formula & symmetry & functional & electron band mass [m₀] \\
\hline
Na2TiMnCo2O8 & Pm & ML-DFT-r2SCAN & 2.42 \\
orthorhombic I2 La4 O15 Ti3 W1 & I222, no. 23 & ML-r2SCAN+rVV10 & 2.04 \\
RbNp(PO4)2 & P-3 & ML-DFT-r2SCAN & 9.9 \\
trigonal As1 B6 O9 S5 Sb1 & P3$_2$21, no. 154 & ML-r2SCAN+rVV10 & 1.76 \\
CaAg2Se2 & C2/c & ML-r2SCAN+rVV10 & 0.212 \\
ZrGe7Si16S48 & C2 & ML-r2SCAN+rVV10 & 3.0 \\
C6H12N4O6 & P21/c & ML-r2SCAN+rVV10 & 4.9 \\
orthorhombic Lu3 S3 Te3 Y1 & Cmcm, no. 63 & ML-DFT-r2SCAN & 0.55 \\
monoclinic C$_8$H$_{14}$O$_{12}$Ca$_2$ & Cm, no. 8 & ML-r2SCAN+rVV10 & 5.2 \\
orthorhombic Cl16 K3 Pd2 Rb4 Tl5 & Fddd, no. 70 & ML-r2SCAN+rVV10 & 3.8 \\
monoclinic As1 Pb1 Sc1 Te4 & P2/m, no. 10 & ML-DFT-r2SCAN & 0.29 \\
monoclinic Al2 Am1 Br10 Pb3 Te2 & P2/c, no. 13 & ML-r2SCAN+rVV10 & 1.16 \\
cubic Cl6 Cs2 Ir1 Rb1 & Fm$\bar{3}$m, no. 225 & ML-r2SCAN+rVV10 & 0.87 \\
trigonal Ba2 Nb2 Ni1 O9 Sr1 & P$\bar{3}$m1, no. 164 & ML-DFT-r2SCAN & 1.35 \\
cubic Bi3 O6 Sm1 & Ia$\bar{3}$, no. 206 & ML-DFT-r2SCAN & 0.95 \\
C4F13GaSb2 & P-1 & ML-r2SCAN+rVV10 & 2.8 \\
BiHg2I2 & P-1 & ML-r2SCAN+rVV10 & 0.35 \\
Tl2LaBiSe4 & P2/m & ML-r2SCAN+rVV10 & 0.214 \\
triclinic Bi2 Cu1 Fe1 Ga2 Hf2 O12 & P$\bar{1}$, no. 2 & ML-r2SCAN+U & 5.9 \\
triclinic Fe2 O12 Pr1 Sr3 W2 & P1, no. 1 & ML-r2SCAN+U & 3.4 \\
monoclinic As4 Bi2 Ga4 Ge1 Hg1 S6 & Cm, no. 8 & ML-r2SCAN+rVV10 & 0.239 \\
monoclinic Pa1 Se4 Tl4 & C2/m, no. 12 & ML-DFT-r2SCAN & 1.39 \\
orthorhombic Br3 F2 O5 Sc5 & Imm2, no. 44 & ML-r2SCAN+rVV10 & 1.85 \\
SrPbCdO2Br2 & Cmc21 & ML-DFT-r2SCAN & 0.77 \\
orthorhombic Mg3 Mo1 N4 & Pmn2$_1$, no. 31 & ML-HSE06 with spin-orbit coupling where it matters, over all directions & 3.1 \\
triclinic Lu6 O15 S4 Te2 Ti6 & P$\bar{1}$, no. 2 & ML-DFT-r2SCAN & 1.78 \\
monoclinic Be2 Cs4 K2 O5 & C2/m, no. 12 & ML-DFT-r2SCAN & 0.46 \\
Sr3VO5 & C2/m & ML-r2SCAN+U & 5.9 \\
monoclinic Cr1 La3 Rb2 Re3 S12 & C2/c, no. 15 & ML-DFT-r2SCAN & 8.6 \\
K2ZnV2O7 & P42/mnm & ML-r2SCAN+rVV10 & 15.1 \\
triclinic Al4 Bi3 Br24 Y1 & P1, no. 1 & ML-r2SCAN+rVV10 & 5.5 \\
tetragonal Cs1 F5 Zr1 & P4/mmm, no. 123 & ML-DFT-r2SCAN & 3.9 \\